Machine-learning estimates for known or invented materials (not simulated directly)

| Formula | Theory | Remark | W_sep [J/m²] |
|---|---|---|---|
| tetragonal Sn(101) on cubic Th3Sb4(110) | ML-r²SCAN+rVV10 | this method failed a lab check | 1.26 |
| tetragonal NbIr(110) on hexagonal AgAlO2(10-10) | ML-r²SCAN+rVV10 | this method failed a lab check | 2.46 |
| cubic Mo(110) on cubic PbS(100) | ML-r²SCAN+rVV10 | this method failed a lab check | 2.32 |
| hexagonal Ru(0001) on orthorhombic Mo2C(101) | ML-r²SCAN+rVV10 | this method failed a lab check | 4.79 |
| Cmcm NbB(111) on I4/mmm WSi2(001) | ML-r²SCAN+rVV10 | this method failed a lab check | 4.11 |
| orthorhombic CoGe2(110) on cubic TaN(100) | ML-r²SCAN+rVV10 | this method failed a lab check | 2.26 |
| cubic Ca3SnO(100) on orthorhombic OsSb2(101) | ML-r²SCAN+rVV10 | this method failed a lab check | 1.54 |
| hexagonal Nb2GaC(0001) on hexagonal LaBr3(10-10) | ML-r²SCAN+rVV10 | this method failed a lab check | 0.92 |
| cubic NdPt2(100) on hexagonal Nb2GaC(0001) | ML-r²SCAN+rVV10 | this method failed a lab check | 3.80 |
| rhombohedral Ba3As2O8(0001) on hexagonal ZnO(10-10) | ML-r²SCAN+rVV10 | this method failed a lab check | 0.83 |
| cubic ZnS(111)A on cubic SrZrO3(110) | ML-r²SCAN+rVV10 | this method failed a lab check | 1.31 |
| cubic NbC(100) on trigonal SiO2(10-10) | ML-r²SCAN+rVV10 | this method failed a lab check | 2.12 |